All values below are estimates from a machine-learned model of what the named method would give, not calculations or measurements. Some random noise has been added.

In the case of N on O's site next to interstitial Fe in wurtzite BeO (P63mc), the E<sub>bind</sub> (neutral pair from neutral constituents, > 0 is attractive) from surrogate HSE is 6.4 eV.
What does surrogate HSE give for the interstitial binding energy (relative to the existing neutral cluster and a distant neutral interstitial, positive if bound) of a single nickel interstitial held at the vacancy-dopant cluster B4V in elemental silicon-I? 2.0 eV.
In surrogate HSE, the total association energy (energy released when the vacancy and all dopants come together, all species neutral) associated with the vacancy-centred Mg2In2V cluster in diamond-cubic Ge (Fd-3m) is 4.41 eV.
We report the surrogate r²SCAN interfacial work of separation (both surfaces relaxed, impurity retained by the one that binds it more strongly) for dimolybdenum nitride (001) coated with CuPd(110), with sulfur at 4.2 atoms per nm² at the boundary (remark: not checked against measurements) as about 1.5 J m⁻².
For the magnesium-on-Ge substitution at the molybdenum disilicide/germanium(111) interface (remark: an idealized interface), surrogate r²SCAN gives the segregation energy (final minus initial energy as the dopant leaves the semiconductor interior for the best interface site) as about -1.50 eV.
If you need the binding energy Eb for neutral pair from neutral constituents (positive means attraction) for Au at an interstitial site next to a Mn-for-Ga substitution in zincblende gallium monoarsenide, surrogate HSE gives about 0.8 eV.
This section concerns an overlayer of magnesium(0001) on lithium fluoride (110) with nitrogen at a coverage of 0.33 ML at the buried interface (remark: not checked against measurements), whose relaxed film-substrate work of separation in surrogate r²SCAN is 0.9 J m⁻².
Q: What is the surrogate HSE binding energy for an adsorbed chlorine atom taken up by the Mo vacancy in 1L-MoS2 (remark: all defects neutral)? A: about 1.2 eV.
